- MnFWO$_{6}$ (P4$_{2}$nm, No. 102): ML-r2SCAN meta-GGA shear modulus 59 GPa